Estimates for ideal, clean interfaces

With estimated r²SCAN+rVV10, we obtain for tetragonal TiGa₃(112)/B2 ErMg(100) a work of separation of 2.75 J/m². With estimated r²SCAN+rVV10, we obtain for tetragonal W₂B(001)/monoclinic Ni₃Sn₄(001) a work of separation of 4.08 J/m². Calculations on P6/mmm NbAu2(10-10) on P63/mmc Nb2AlC(0001) with estimated r²SCAN+rVV10 yield a work of separation of 5.08 J/m². With estimated r²SCAN+rVV10, we obtain for cubic YPt₃(100)/D03 Fe₃Al(100) a work of separation of 5.4 J/m². Calculations on I4/mmm Hf3Te2(001) on P-6m2 WC(10-10) with estimated r²SCAN+rVV10 yield a work of separation of 0.6 J/m². Calculations on hexagonal Hf₅Si₃(10-10)/tetragonal TiGa₃(001) with estimated r²SCAN+rVV10 yield a work of separation of 3.67 J/m². With estimated r²SCAN+rVV10, we obtain for bcc W(111)/cubic YZn(110) a work of separation of 3.39 J/m². With estimated r²SCAN+rVV10, we obtain for hexagonal FeSn(0001)/hexagonal ZrNi₃(0001) a work of separation of 3.83 J/m².